# Machine-learning estimates (not first-principles results)

Compound & Space group & System & Theory & Migration energy [eV] \\
\hline
Al$_3$Rh & Pm$\bar{3}$m & aluminum diffusion via vacancies, path: the easiest & ML-r²SCAN on a learned potential's paths & 0.46 \\
Mg$_6$NiSb$_2$ & Pmn2$_1$ & magnesium diffusion via vacancies, path: the easiest & ML-r²SCAN+rVV10 on a learned potential's paths & 0.43 \\
Lu$_2$O$_2$(O$_2$) & P$\bar{3}$m1 & oxygen hopping between interstitial positions, ion charge: 2, path: the easiest & ML-HSE06 on a learned potential's paths & 1.10 \\
FePt$_3$ & Pm$\bar{3}$m & platinum diffusion via vacancies, path: the easiest & ML-r²SCAN on a learned potential's paths & 1.51 \\
Ba2CdUO6 & Fm-3m & Cd migration by the interstitial mechanism, charge: 2, path: the easiest & ML-r²SCAN on a learned potential's paths & 0.28 \\
Gd3InO6 & Cmc21 & Gd migration by the vacancy mechanism, charge: 3, path: the easiest & ML-HSE06 on a learned potential's paths & 2.09 \\
Mg$_4$BeZn$_8$Ni$_2$Ag$_{11}$ & P4mm & beryllium diffusion via vacancies, path: the easiest & ML-r²SCAN on a learned potential's paths & 1.53 \\
BeGaBO4 & R-3 & Be migration by the vacancy mechanism, charge: 2, path: the easiest & ML-r²SCAN on a learned potential's paths & 1.87 \\
HfW$_2$ & I4/m & tungsten diffusion via vacancies, path: the easiest & ML-r²SCAN on a learned potential's paths & 2.32 \\
YMg$_{30}$NiO$_{32}$ & P4/mmm & oxygen diffusion via vacancies, ion charge: -2, path: the easiest & ML-HSE06 on a learned potential's paths & 2.51 \\
perovskite Mn$_2$CrSbO$_6$ & - & oxygen hopping between interstitial positions, ion charge: -2, path: the easiest & ML-r²SCAN on a learned potential's paths & 0.82 \\
Sn2Te3 & Pnma & Te migration by the vacancy mechanism, charge: -2, path: the easiest & ML-r²SCAN+rVV10 on a learned potential's paths & 0.61 \\
monoclinic BiCa$_{6}$AsCl$_{6}$O$_{10}$ & No. 4 & O vacancy (V$_{O}$) diffusion, ion charge: -2, path: the easiest & ML-r²SCAN on a learned potential's paths & 0.57 \\
alpha-SrTa$_2$O$_6$ & - & strontium hopping between interstitial positions, ion charge: 2, path: the easiest & ML-HSE06 on a learned potential's paths & 3.71 \\
CoPdSi4 & P4/mmm & Si migration by the interstitial mechanism, path: the easiest & ML-r²SCAN on a learned potential's paths & 0.98 \\
BaB$_2$P$_2$ & P2$_1$/m & barium diffusion via vacancies, ion charge: 2, path: the easiest & ML-r²SCAN+rVV10 on a learned potential's paths & 1.32 \\
Nd$_3$Hf$_{14}$Sc$_7$N$_9$ & P$\bar{1}$ & nitrogen diffusion via vacancies, path: the easiest & ML-r²SCAN on a learned potential's paths & 2.80 \\
C$_{12}$H$_{19}$NOZn & P$\bar{1}$ & oxygen diffusion via vacancies, ion charge: -2, path: the easiest & ML-r²SCAN on a learned potential's paths & 1.39 \\
NbMn$_4$Sn & F$\bar{4}$3m & tin diffusion via vacancies, path: the easiest & ML-r²SCAN on a learned potential's paths & 1.27 \\
TmHO & P$\bar{4}$3m & thulium diffusion via vacancies, ion charge: 2, path: the easiest & ML-HSE06 on a learned potential's paths & 2.95 \\
KC$_6$O$_3$HfH$_2$Cl$_2$ & P$\bar{1}$ & potassium hopping between interstitial positions, ion charge: 1, path: the easiest & ML-HSE06 on a learned potential's paths & 0.55 \\
WIr & P$\bar{6}$m2 & tungsten diffusion via vacancies, path: the easiest & ML-r²SCAN on a learned potential's paths & 2.47 \\
Li$_5$Cu$_3$Mn$_4$O$_{12}$ & C2/m & lithium diffusion via vacancies, ion charge: 2, path: the easiest & ML-HSE06 on a learned potential's paths & 0.61 \\
V2CoPt & P4/mmm & Pt migration by the vacancy mechanism, path: the easiest & ML-r²SCAN on a learned potential's paths & 1.96 \\
Ga3Co & Pm-3n & Ga migration by the vacancy mechanism, path: the easiest & ML-r²SCAN on a learned potential's paths & 0.41 \\
benitoite-type KCaP$_3$O$_9$ & - & potassium hopping between interstitial positions, ion charge: 1, path: the easiest & ML-r²SCAN on a learned potential's paths & 1.11 \\
KNaTa2O6 & P63mc & Na migration by the vacancy mechanism, charge: 1, path: the easiest & ML-r²SCAN on a learned potential's paths & 1.93 \\
La$_3$Co$_7$B$_2$ & R$\bar{3}$m & cobalt hopping between interstitial positions, path: the easiest & ML-r²SCAN on a learned potential's paths & 0.75 \\
TiCo$_2$ & R$\bar{3}$m & cobalt hopping between interstitial positions, path: the easiest & ML-r²SCAN on a learned potential's paths & 0.60 \\
TaCuNiSnO$_6$ & P1 & oxygen diffusion via vacancies, ion charge: -2, path: the easiest & ML-r²SCAN+U on a learned potential's paths & 0.90 \\
Li$_5$IrO$_6$ & C2/m & lithium hopping between interstitial positions, path: the easiest & ML-r²SCAN on a learned potential's paths & 0.21 \\
Pu2Bi2S3O3 & Cmmm & Bi migration by the vacancy mechanism, charge: 3, path: the easiest & ML-HSE06 on a learned potential's paths & 1.56 \\